Compound; Space group; Method; Remark; Result
Rb4PbO3; Pbca; ML-DFT (r2SCAN); -; mean electron effective mass 1.43 m_e
amorphous SiO2/HfO2 with an oxide layer of 50% In and 50% Sn, at 3.6×10¹⁴ cations/cm²; -; ML-DFT (r2SCAN); "a learned potential made the glass; this method failed a lab check; the HfO2 is largely crystalline"; threshold shift -0.083 V